README: all listed values are machine-learned estimates of what the stated method would give and should not be cited as calculations or measurements. Some random noise has been added.

What does ML-predicted r2SCAN give for the separation energy per unit area (after relaxation, impurity kept on the side that minimizes the energy) of the Ag(001)/Ta-ended Ta2B(001) (CuAl2 structure) interface with Cl at 10.5 atoms per nm² (remark: not checked against measurements)? about 0.20 J/m2.
Our ML-predicted r2SCAN+rVV10 estimate of the film-substrate work of separation (including relaxation, with the impurity remaining on the surface where it is more stable) for Ni(001) deposited over C at an areal density of 13.2 nm^-2 on TiO2-ended cubic perovskite-type SrTiO3(001) (remark: this method failed a lab check: a work of adhesion's change between two substrates) is about 0.8 J/m².
The ML-predicted r2SCAN+rVV10 value of the impurity-modified work of separation for Ru(0001) on HfO2(-111) (baddeleyite structure) with 9.2e14 atoms/cm² of O where the two meet (remark: this method failed a lab check: a work of adhesion's change between two substrates) is about 1.0 J/m².
Applied to an overlayer of Ir(001) on Li2SiO3(100) (lithium metasilicate structure) with N at 0.85 monolayer coverage at the buried interface (remark: this method failed a lab check: a work of adhesion's change between two substrates), ML-predicted r2SCAN+rVV10 gives the interfacial work of separation (both surfaces relaxed, impurity retained by the one that binds it more strongly) as 0.5 J/m2.
The relaxed work of adhesion that ML-predicted r2SCAN+rVV10 assigns to the interface between Zn(0001) and rutile-type TiO2(110) containing F at an areal density of 6.5 nm^-2 (remark: this method failed a lab check: a work of adhesion's change between two substrates) is about 1.3 J/m2.
In the ML-predicted r2SCAN description of Pt(001) bonded to Fe2P-type Pd2Si(11-21) with 1.9 atoms/nm² of C in between (remark: not checked against measurements), the relaxed separation work is 3.0 J/m2.
For Ta(110) in contact with C-ended Ti3AlC(111) (antiperovskite structure) across an interface containing O at a coverage of 0.71 ML (remark: this method has passed no lab check, and failed one on pairs that react), ML-predicted r2SCAN+rVV10 gives the relaxed work of separation (cost per unit area of detaching the film, with the impurity on the more favourable face) as about 3.57 J/m².
Turning to the W(110)/WO2(111) (tugarinovite structure) stack with Mg at a dose of 1.4e15 cm^-2 between the layers (remark: not checked against measurements), the ML-predicted r2SCAN interfacial work of separation amounts to 1.6 J/m².
Modelling the Ag(001)/Al-ended 211 MAX-type Ti2AlN(0001) boundary decorated with F at a dose of 6.5e14 cm^-2 (remark: this method has passed no lab check, and failed one on pairs that react) with ML-predicted r2SCAN+rVV10, one finds that the interfacial work of separation (both surfaces relaxed, impurity retained by the one that binds it more strongly) is 1.1 J/m2.
The ML-predicted r2SCAN number for the film-substrate work of separation (including relaxation, with the impurity remaining on the surface where it is more stable) of V(110) in contact with TeO2(101) (paratellurite structure) across an interface containing Cl at an areal density of 8.1 nm^-2 (remark: not checked against measurements) is 1.4 J/m2.
The ML-predicted r2SCAN functional places the relaxed film-substrate work of separation for TaN(110) (rock salt structure) coated with Pb(001), with N at 10.1 atoms per nm² at the boundary (remark: not checked against measurements) at 0.03 J/m2.
The ML-predicted r2SCAN+rVV10 relaxed adhesion energy (work per area to split the interface, minimized over which surface keeps the impurity) for the interface between Sn(100) and CuAl2-type Mo2B(101) containing N at a coverage of 1.08 ML (remark: this method has passed no lab check, and failed one on pairs that react) is about 1.10 J/m2.
Method: ML-predicted r2SCAN; property: relaxed work of separation (impurity left on the energetically preferred surface); structure: the CoAl(110)/Co-ended FeSi-type CoSi(111) stack with 12.8 H atoms per square nanometre between the layers (remark: not checked against measurements); value: about 1.1 J/m2.
Based on ML-predicted r2SCAN, the relaxed separation work for Zn(0001)/AlF3(11-20) (rhombohedral trifluoride structure) with 1.2e15 atoms/cm² of S between film and substrate (remark: not checked against measurements) is estimated at 0.3 J/m2.
ML-predicted r2SCAN predicts the relaxed work of adhesion for the Mg(0001)/TiB(210) (FeB structure) junction incorporating an amount of C equivalent to 0.89 ML (remark: not checked against measurements) to be 1.9 J/m².
The ML-predicted r2SCAN prediction for the work of separation after relaxation of an overlayer of Mo(110) on ScPO4(100) (zircon structure) with 11.8 B atoms per square nanometre at the buried interface (remark: not checked against measurements) is 0.1 J/m2.
The ML-predicted r2SCAN value of the relaxed separation work (lower of the values for leaving the impurity on the film or on the substrate) for Ca(111) on ScB2(10-11) (aluminium diboride structure) with B at 1.56 monolayer coverage trapped beneath the film (remark: not checked against measurements) is about 2.18 J/m².
